Predictions of a model fitted to DFT for possibly hypothetical materials (not simulated directly).

Within ML-r2SCAN, a (1 1 1)-oriented surface of InPt₅P (P4/mmm, #123) is found to have an electron work function of 5.09 eV.

Within ML-r2SCAN, a (2 1 1)-oriented surface of Ag₃LaS₄ (Pm-3n, #223) is found to have an electron work function of 5.11 eV.